Neural-network predictions for possibly hypothetical materials:

ML-r2SCAN+rVV10 run on orthorhombic Gd2AsTe in Pma2, orthorhombic finished: elastic stiffness constant C44 = 46.5 GPa